{"formula": "orthorhombic FeIrPr", "sg": "Imma", "case": "neutral vacant iron site, Fe-rich chemical potentials", "xc": "ML-DFT-r2SCAN", "ΔE_f [eV]": 1.21}
{"formula": "monoclinic S₆SbSc₃", "sg": "P2₁/m", "case": "neutral vacant sulfur site, S-rich chemical potentials", "xc": "ML-DFT-r2SCAN", "ΔE_f [eV]": 1.95}
{"formula": "orthorhombic C₃NbSc₂", "sg": "Immm", "case": "neutral vacant carbon site, C-rich chemical potentials", "xc": "ML-DFT-r2SCAN", "ΔE_f [eV]": -0.24}
{"formula": "monoclinic NdO₈Rb₃V₂", "sg": "P2₁/m", "case": "neutral vacant oxygen site, O-rich chemical potentials", "xc": "ML-DFT-r2SCAN", "ΔE_f [eV]": 5.36}